{"formula": "Mg2Se3I2Br2", "sg": "P-3m1", "xc": "ML-r2SCAN+D4", "bulk modulus B0 [GPa]": 18.1}
{"formula": "Fm-3m Cu(110) on I41/amd SrCu2O2(100)", "xc": "ML-r2SCAN+rVV10", "remark": "this method failed a lab check", "work of separation (WoS) [J/m²]": 1.71}
{"formula": "ScNbCo2Bi2", "sg": "Pmn21", "case": "V(Sc) defect", "xc": "ML-r2SCAN+rVV10 with HSE06 band edges", "remark": "further charges may be stable", "E(+/0) - E_VBM [eV]": 0.31}
{"formula": "amorphous SiO2/HfO2 with an oxide layer of 75% Ga and 25% C", "xc": "ML-r2SCAN", "remark": "a learned potential made the glass; this method failed a lab check; the HfO2 is largely crystalline", "ΔVth [V]": 0.055}
{"formula": "Er2NCl", "sg": "P63/mmc", "xc": "ML-r2SCAN, quasi-harmonic to first order", "αV/3 at 300 K (r2SCAN) [×10⁻⁶ K⁻¹]": 11.1}
{"formula": "a-Zr24.6Si6.7Al6O45.2N17.6", "xc": "ML-r2SCAN", "remark": "a learned potential made the glass", "low-frequency dielectric constant": 19.9}
{"formula": "NaCa2Se", "sg": "R-3m", "xc": "ML-HSE06", "estimated bandgap [eV]": 0.00}
{"formula": "TlNi15AlSi7O32", "sg": "Cm", "xc": "ML-r2SCAN+U and HSE06", "clamped-ion dielectric permittivity ε(∞)": 3.84}
{"formula": "CdS1−xSex (x = 0.1875)/CdxMg1−xSe (x = 0.5625), strained to ZnTe (001)", "xc": "ML-HSE06 with spin–orbit coupling", "remark": "this method failed a lab check", "band offset VBM(CdS0.8125Se0.1875) − VBM(Cd0.5625Mg0.4375Se) [eV]": 0.01}
{"formula": "amorphous tellurium tungsten barium oxide (Te0.7W0.23Ba0.07O2.16)", "xc": "ML-r2SCAN+rVV10", "remark": "a learned potential made the glass", "tensile modulus [GPa]": 43.4}
{"formula": "(110) HfTi2O6 surface", "sg": "C2/c", "case": "from the bulk band edges", "xc": "ML-HSE06", "E_vac − E_VBM [eV]": 8.31}
{"formula": "Y2Sc5Si4Pd4Pt4", "sg": "Cmmm", "xc": "ML-r2SCAN", "estimated bandgap [eV]": 0.00}
{"formula": "amorphous Si11As21Te40S28", "xc": "ML-r2SCAN+rVV10", "remark": "a learned potential made the glass", "formation energy [eV/atom]": -0.13}
{"formula": "amorphous zinc hafnium magnesium indium oxide (Zn0.39Hf0.32Mg0.26In0.03O1.335)", "xc": "ML-r2SCAN+rVV10", "remark": "a learned potential made the glass", "density (d) [g cm⁻³]": 6.64}
{"formula": "YNdO3", "sg": "Ibca", "case": "Br(O) defect, at the defect's most favorable μ limit", "xc": "ML-r2SCAN with HSE06 band edges", "remark": "further charges may be stable", "formation energy ΔEf with the Fermi level at the center of the bandgap [eV]": 0.33}
{"formula": "bilayer V2Se3", "xc": "ML-r2SCAN+rVV10", "remark": "this method failed a lab check", "reversible work of separation per unit interface area [J/m²]": 0.344}